Rough figures, taken from calculations and perturbed at random

{"formula": "2H-moly disulfide", "case": "molybdenum vacancy (V(Mo))", "xc": "approximate hybrid DFT (HSE06)", "acceptor level (-/0) below Ec [eV]": 1.58}
{"formula": "magnesium monoxide", "sg": "Fm-3m", "case": "scandium replacing magnesium adjacent to boron replacing magnesium (Sc(Mg)–B(Mg))", "xc": "approximate hybrid DFT (HSE06)", "Eb (B(Mg)^{•} + Sc(Mg)^{•} → (B(Mg)–Sc(Mg))^{••}, > 0 is attractive) [eV]": 0.26}
{"formula": "zinc-blende gallium monoarsenide", "case": "zinc replacing gallium adjacent to tin replacing gallium (Zn(Ga)–Sn(Ga))", "xc": "approximate hybrid DFT (HSE06)", "Eb (neutral defects, > 0 is attractive) [eV]": 1.74}
{"formula": "platinum", "sg": "Fm-3m", "case": "silver–vacancy pair moving on the platinum sublattice, fcc", "xc": "approximate DFT (r2SCAN)", "migration barrier for 3D diffusion [eV]": 1.52}